Surrogate-model predictions

We ran estimated HSE06 on the Li_i defect next to a single N interstitial in diamond cubic Si and found that its binding energy for E_F pinned at the valence band's top is 0.19 eV.

We ran surrogate HSE06 on Ca at a Si site next to a N_O substitution in sinoite (Si2N2O) and found that its energy lowering upon pairing, Ca_Si(0) + N_O(0) → Ca_Si–N_O(0) is 1.57 eV.

When the nearest-neighbour pair of a vacancy left by a missing N atom and the Fe_i defect in hexagonal BN is calculated with ML-predicted HSE06, the binding energy when E_F lies at the conduction band's bottom is 2.94 eV.

We ran ML-estimated HSE06 on Nb on the Al sublattice and one As atom in place of a host O atom side by side in α-Al2O3 and found that its binding energy associated with As_O(0) + Nb_Al(+2) → As_O–Nb_Al(+2) is 0.87 eV.

We ran estimated HSE06 on P on the As sublattice in the first coordination shell of one Ag atom in place of a host Ga atom in zinc-blende GaAs and found that its binding energy (Fermi level at mid-gap) is 0.14 eV.

When Ge on Zn's site next to Lu on Zn's site in zinc-blende ZnTe is calculated with surrogate HSE06, the binding energy evaluated at the valence band's top is -0.46 eV.

We ran surrogate HSE06 on the 1NN complex of one Mo atom in place of a host Ge atom with As at a site normally held by Ge in rutile GeO2 in P42/mnm and found that its binding energy (Fermi level at the valence band's top) is -0.59 eV.

When Fe at an interstitial site and P occupying one C site side by side in diamond is calculated with ML-HSE06, the binding energy (attraction positive) for P_C(0) + Fe_i(-1) → P_C–Fe_i(-1) is 2.44 eV.

When a single N atom replacing O in the first coordination shell of Cd substituting for Sn in rutile SnO2 is calculated with estimated HSE06, the binding energy with pair and constituents neutral is 1.72 eV.

When interstitial H beside Ga at an Al site in zinc-blende AlAs is calculated with ML-predicted HSE06, the complex binding energy, Ga_Al(0) + H_i(+1) → Ga_Al–H_i(+1) is 0.13 eV.

We ran ML-predicted HSE06 on a complex of Sc substituting for Ga and a Se atom occupying a N site in wurtzite GaN and found that its binding energy of the pair in charge state +1 is -0.03 eV.

When a complex of the La_Zn substitutional defect and Hf at a site normally held by Zn at nearest-neighbour separation in InGaZnO4 in P2/m (an ordered alloy) is calculated with ML-estimated HSE06, the energy released by the reaction Hf_Zn(+2) + La_Zn(+1) → Hf_Zn–La_Zn(+3) is -0.41 eV.

We ran estimated HSE06 on a complex of an extra H atom between lattice sites and substitutional Cd on the Al site at nearest-neighbour separation in wurtzite AlN and found that its binding energy of the pair in charge state -2 is -0.34 eV.

When the first-neighbour pair formed by a single Si atom replacing C and the Si vacancy in 4H-SiC is calculated with ML-estimated HSE06, the complex binding energy with E_F at the conduction band's bottom is 2.04 eV.

When F on O's site next to interstitial Na in rutile (TiO2) is calculated with ML-estimated HSE06, the binding energy of the complex formed via F_O(+1) + Na_i(+1) → F_O–Na_i(+2) is -0.05 eV.

We ran surrogate HSE06 on interstitial Cu next to interstitial Cu in litharge-type SnO and found that its binding energy of the neutral pair is 0.01 eV.

We ran surrogate HSE06 on an oxygen vacancy paired with a carbon atom at an interstitial site in β-Ga2O3 in C2/m and found that its charge-conserving binding energy for v_O(+2) + C_i(+1) → v_O–C_i(+3) is -0.2 eV.

When a complex of interstitial F and an extra, interstitial N atom in α-quartz SiO2 is calculated with ML-predicted HSE06, the binding energy of the pair in charge state +1 is 2.52 eV.

We ran surrogate HSE06 on the F_i defect and Sb at a site normally held by In on neighbouring sites in bixbyite In2O3 and found that its fixed-charge binding energy for Sb_In(+2) + F_i(0) → Sb_In–F_i(+2) is 0.02 eV.

We ran ML-predicted HSE06 on the nearest-neighbour configuration of the F interstitial and Sn at a site normally held by Y in cubic Y2O3 and found that its binding energy in the neutral charge state is 3.63 eV.

When the nearest-neighbour configuration of Fe occupying one Hf site and N at a site normally held by O in monoclinic HfO2 in P21/c is calculated with ML-predicted HSE06, the neutral complex dissociation energy is 1.63 eV.

When a complex of a C atom occupying an O site and a P atom occupying a Hf site in HfZrO4 in Pc (an ordered alloy) is calculated with ML-predicted HSE06, the binding energy for C_O(+2) + P_Hf(+1) → C_O–P_Hf(+3) is 2.55 eV.

When an extra Ni atom between lattice sites and an interstitial H atom on neighbouring sites in A-La2O3 is calculated with ML-HSE06, the binding energy in the neutral charge state is 1.77 eV.

We ran ML-predicted HSE06 on Ga on the Zn site beside substitutional Be on the Zn sublattice in wurtzite ZnO and found that its binding energy of the neutral pair is -0.01 eV.